{"compound": "Sc2NF3", "space_group": "Ibam", "method": "ML-r2SCAN meta-GGA", "conduction-band effective mass [m0]": 1.22}
{"compound": "RbLiHfOS2", "space_group": "P2_1/m, no. 11", "method": "ML-r2SCAN+rVV10", "conduction-band effective mass [m0]": 1.07}
{"compound": "CsFe4Se4", "space_group": "Amm2, no. 38", "method": "ML-r2SCAN meta-GGA", "conduction-band effective mass [m0]": 8.3}
{"compound": "LiGe5H3O4Br2·H2O", "space_group": "P1, no. 1", "method": "ML-r2SCAN+rVV10", "conduction-band effective mass [m0]": 1.21}